Estimates from a network trained on simulations for known or invented materials (not calculations)

We ran ML-DFT-HSE06 on Y4ThZn2Ge7 in No. 12 and found that its predicted band gap is 0.00 eV.

When CsZnH3 in No. 221 is calculated with ML-DFT-r2SCAN, the electronic permittivity is 3.89.

We ran an ML model of the study of adsorption in HSE06 (starting from r²SCAN's structures) on YNi3Ga (001) in No. 62 and found that its adsorption energy of H by HSE06 is -0.86 eV.

When the (001) surface of Ni4Sb2P in Pnma is calculated with ML-DFT-r2SCAN, the adsorption energy of H by r2SCAN is -0.20 eV.

We ran ML-DFT-r2SCAN on Y3Mg2B6In4N6 in No. 47 and found that its formation energy is -0.99 eV/atom.

When amorphous HfO2-Ta2O5-La2O3 (molar ratio 95.3:2.6:2.1) is calculated with ML-DFT-r2SCAN (remark: a learned potential made the glass), the static dielectric constant is 19.6.

When Sc6Ti5Cu4Pd13 in No. 83 is calculated with ML-DFT-r2SCAN, the predicted band gap is 0.00 eV.

When amorphous Ni75Sb14Se11 is calculated with an ML model of a learned potential, the density is 4.63 g/cm³.

When CrWO3 in No. 148 is calculated with ML-r²SCAN+rVV10, the shear modulus is 87 GPa.

We ran ML-DFT-r2SCAN on the interface between Ti3Zr and HfSiO4 (remark: a learned potential made the glass; this method failed a lab check) and found that its effective work function is 3.94 eV.

We ran ML-DFT-HSE06 on Ni15O28 in No. 2 and found that its electronic permittivity is 7.48.

When the (100) surface of LaCo2Si2 in P4/nmm is calculated with ML-RPBE, the adsorption energy of OH by RPBE is -1.17 eV.

We ran ML-G0W0 with spin-orbit coupling on Ca3Sc4Co2Se12 in R3m and found that its predicted band gap is 1.04 eV.

When a substitutional iron impurity at the magnesium site (FeMg) in Sr2MgAs2 in No. 36 is calculated with ML-r²SCAN+rVV10 with HSE06 band edges (remark: further charges may be stable), the transition level above valence band (+1/0) is 0.47 eV.

We ran ML-DFT-r2SCAN on amorphous Sb32Sr29Ta26Y13 oxide (remark: a learned potential made the glass) and found that its formation energy is -2.81 eV/atom.

We ran ML-r²SCAN with HSE06 band edges on the VSi2/AlN(0001) interface (remark: this method failed a lab check) and found that its electron barrier is 2.75 eV.

We ran ML-r²SCAN+rVV10 on orthorhombic CsO(011)/cubic GeTe(110) (remark: this method failed a lab check) and found that its work of separation is 0.34 J/m².

We ran ML-r²SCAN+rVV10 on amorphous Nb2O5–HfO2–Ta2O5–SiO2 (26.8 mol% Nb2O5, 49.3 mol% HfO2, 18.1 mol% Ta2O5, 5.8 mol% SiO2) (remark: a learned potential made the glass) and found that its formation energy is -3.16 eV/atom.

When amorphous Si83Lu11N6 oxide is calculated with ML-r²SCAN+rVV10 (remark: a learned potential made the glass), the Young's modulus is 70 GPa.

When K2MnF6 in P63mc (at 300 K) is calculated with ML-r²SCAN+U, the isotopically pure lattice thermal conductivity is 0.86 W/(m K).

When B12H13O9Rb in No. 2 is calculated with ML-r²SCAN+rVV10, the predicted band gap is 4.83 eV.

We ran ML-DFT-r2SCAN on amorphous ZrO2–Nb2O5–Al2O3 (52.9 mol% ZrO2, 25.7 mol% Nb2O5, 21.3 mol% Al2O3) (remark: a learned potential made the glass) and found that its static dielectric constant is 18.8.

We ran ML-DFT-r2SCAN on Sr3Ag3Al in No. 12 and found that its bulk modulus is 34.2 GPa.

We ran ML-r²SCAN with HSE06 band edges on a substitutional fluorine impurity at the oxygen site (FO) in Ba2GaNbO6 in No. 225 (remark: further charges may be stable) and found that its transition level above valence band (+1/0) is 3.99 eV.

When Rh2Si in No. 62 is calculated with ML-DFT-r2SCAN, the resistivity at 300 K is 54 μΩ cm.

We ran ML-BEEF-vdW, on RPBE's structures on a (111)-oriented surface of TiSi (titanium monosilicide) in No. 63 and found that its adsorption energy of O by BEEF-vdW is -1.35 eV.

When the PbSnO3–K0.5Na0.5Ta0.5Nb0.5O3 heterointerface, strained to NdScO3 (001) is calculated with an ML model of a dielectric-dependent hybrid + spin-orbit coupling (remark: this method failed a lab check), the electron barrier from the first layer into the second is -0.28 eV.

When amorphous Y2O3-Al2O3 (molar ratio 83:17) is calculated with ML-r²SCAN+rVV10 (remark: a learned potential made the glass), the density is 4.86 g/cm³.

We ran ML-r²SCAN+rVV10 with HSE06 band edges on triclinic HfZrO4(001) [baddeleyite (001)] covered by zinc-blende AlSb(110) and found that its valence offset (film less substrate) is 3.74 eV.

When the GaAsSb (Sb fraction 0.625)–In0.875Ga0.125As0.625P0.375 heterointerface, strained to InP (001) is calculated with ML-HSE06 + spin-orbit coupling (remark: this method failed a lab check), the electron barrier from the first layer into the second is -0.50 eV.

When BaSrLa2O2F6 in P4mm is calculated with ML-r²SCAN, quasi-harmonic to first order, the mean linear thermal expansion at 300 K by r2SCAN is 16.6 10⁻⁶/K.

We ran ML-r²SCAN+U on Sr2O3F in No. 38 (at T = 300 K) and found that its isotopically pure lattice thermal conductivity is 2.93 W/(m K).